{"compound": "Co3 Cr3 Rh2", "space_group": "Immm", "method": "ML-r2SCAN", "dip position in the reflection spectrum [nm]": 485}
{"compound": "La3 Mg3 Pd2 Pt1", "space_group": "P63/mcm", "method": "ML-r2SCAN", "dip position in the reflection spectrum [nm]": 418}
{"compound": "Bi1 In2 Sn1 Te4", "space_group": "P2/m", "method": "ML-r²SCAN+rVV10", "dip position in the reflection spectrum [nm]": 494}
{"compound": "Rh1 Sc3 Zn2", "space_group": "P4/mmm", "method": "ML-r2SCAN", "dip position in the reflection spectrum [nm]": 428}
{"compound": "Pt1 Sc2 Zn1", "space_group": "P4/mmm", "method": "ML-r2SCAN", "dip position in the reflection spectrum [nm]": 410}
{"compound": "Ca2 La1 Sb2", "space_group": "P-3m1", "method": "ML-r²SCAN+rVV10", "dip position in the reflection spectrum [nm]": 590}
{"compound": "HoMgTa2N3", "space_group": "R3", "method": "ML-r2SCAN", "dip position in the reflection spectrum [nm]": 527}
{"compound": "Ag3 Al1 Mn2 Te6", "space_group": "Amm2", "method": "ML-r²SCAN+rVV10", "dip position in the reflection spectrum [nm]": 671}